Machine-learning estimates

Calculations on Zr on N's site in ZrSi2N4 (space group P31) with ML-HSE06 hybrid DFT (remark: further charges may be stable) yield an E(+/0) - E_VBM of 3.0 eV. Calculations on ScPa (space group Pm-3m) with ML-r2SCAN meta-GGA yield a ρ(300 K) of 34 micro-ohm cm. With ML-HSE06 hybrid DFT, we obtain for the point defect Nb_Mo in MoCu2O4 (space group Fddd) (remark: further charges may be stable) an E(0/−) - E_VBM of 0.6 eV. Calculations on a (100)-oriented V2Zr2Cu3O12 surface (space group Pn-3) with ML-r2SCAN+U yield an E_vac − E_VBM of 6.8 eV. Calculations on BaFe2GeSe6 (space group P21212) with ML-r2SCAN meta-GGA yield a ΔH_f of -0.8 eV atom⁻¹. With ML-r2SCAN+rVV10, we obtain for Bi2Rb3Br6F3 (space group P-3m1) an effective mass of holes of 1.4 m_e. Calculations on TbGa3Se6 (space group P-1) with ML-r2SCAN and r2SCAN+rVV10 yield a high-frequency dielectric constant of 6.6. Calculations on the point defect Be_B in c-BN (in the growth that favours it most) with ML-r2SCAN with HSE06 band edges (remark: further charges may be stable) yield a ΔH_f (E_F = E_VBM + E_g/2) of 0.2 eV. With ML-r2SCANh, we obtain for ZnCs3Ge2F2 (space group Pnma) a predicted bandgap energy of 1.4 eV. With ML-r2SCAN meta-GGA, we obtain for the Al host with V solute at T = 700 K a grain-boundary segregation free energy ΔG_seg of -0.2 eV. Calculations on a film of GaSe(0001) (P63/mmc) on BaI2(001) (Pnma) with ML-r2SCAN+rVV10 (remark: this method failed a lab check) yield a work of interfacial separation of 0.2 J/m². With ML-r2SCAN meta-GGA, we obtain for Nb2TiYS6 (space group P6322) a ΔH_f of -1.7 eV atom⁻¹. With ML-r2SCAN meta-GGA, we obtain for Li2MgC3 (space group P-4n2) a ΔH_f of 0.0 eV atom⁻¹. Calculations on RhYTeO6 (space group Pnma) with ML-r2SCAN meta-GGA yield a high-frequency dielectric constant of 5.1. Calculations on amorphous Si0.67Ge0.16La0.11B0.06O1.915 with ML-r2SCAN+rVV10 (remark: a learned potential made the glass) yield an E-modulus of 58 GPa. With ML-PBEsol+U, we obtain for PdCu2O3 (space group C2/c) a total (electronic + ionic) dielectric constant of 12. Calculations on a Nb3Pt/GaP(001) stack with ML-r2SCAN with HSE06 band edges (remark: this method failed a lab check) yield an electron barrier height of 1.1 eV. Calculations on BiAg47S24 (space group C2/c) with ML-r2SCAN meta-GGA yield an effective mass of holes of 2.0 m_e. Calculations on amorphous Si77B13Al10 oxynitride with 17% N with ML-r2SCAN+rVV10 (remark: a learned potential made the glass) yield an energy of formation ΔE_f of -2.5 eV atom⁻¹. Calculations on amorphous Ga47Si10S43 with an ML model of a learned potential yield a mass per unit volume of 3.6 g/cm3. With ML-r2SCAN+rVV10, we obtain for NiAl(110) bonded to B-ended MoB2(0001) (rhombohedral MoB2 structure) (remark: this method failed a lab check) a work of separation (WoS) of 3.3 J/m². Calculations on P213 PdGa(100) on R-3m NaTmS2(10-14) with ML-r2SCAN+rVV10 with HSE06 band edges (remark: this method failed a lab check; 4f levels left out) yield an electron barrier height of 1.1 eV. With ML-r2SCAN meta-GGA, we obtain for the amorphous SiO2/HfO2 interface modified by an oxide layer of 75 at.% Gd and 25 at.% In on a cation basis (remark: a learned potential made the glass; this method failed a lab check; the HfO2 is largely crystalline) a gate threshold voltage shift of -0.37 V. With ML-r2SCAN meta-GGA, we obtain for ZrMgAs (space group P4/mmm) a bulk modulus K of 91 GPa. Calculations on a (001)-oriented Zn2Si5O12 surface (space group P21) (from the bulk band edges) with ML-r2SCAN meta-GGA yield an E_vac − E_VBM of 8.1 eV. Calculations on Mn2NaTe4 (space group R-3m) with ML-r2SCAN meta-GGA (remark: without LO-TO splitting) yield a highest phonon wavenumber at q = 0 (without LO–TO splitting) of 207 1/cm. Calculations on NaPO2NH (space group R-3) with ML-r2SCANh yield a total (electronic + ionic) dielectric constant of 5.3. With an ML model of a dielectric-dependent hybrid with spin–orbit coupling, we obtain for the β-AlGaO3/β-In0.25Ga1.75O3 heterojunction, (−201) orientation, at the in-plane lattice constant of β-Al0.75Ga1.25O3 (remark: this method failed a lab check) an E_c(β-In0.25Ga1.75O3) - E_c(β-AlGaO3) of -1.0 eV. With ML-r2SCAN meta-GGA, we obtain for amorphous Fe34P41Ta25 (remark: a learned potential made the glass) an energy of formation ΔE_f of -0.3 eV atom⁻¹. Calculations on Yb6Ti4Ga4Ge6O35 (space group Cmc21) with ML-r2SCAN meta-GGA yield a shear modulus of 83 GPa. With ML-HSE06 with spin–orbit coupling, we obtain for the Al0.4375Ga0.5625Sb/In0.375Ga0.625As heterojunction, (001) orientation, at the in-plane lattice constant of GaSb (remark: this method failed a lab check) an E_v(Al0.4375Ga0.5625Sb) - E_v(In0.375Ga0.625As) of 0.2 eV. With ML-HSE06 hybrid DFT, we obtain for amorphous silicon aluminum oxynitride (Al/(Si+Al) = 0.16, N/(N+O) = 0.37) (remark: a learned potential made the glass) a predicted energy gap including band tails of 4.7 eV.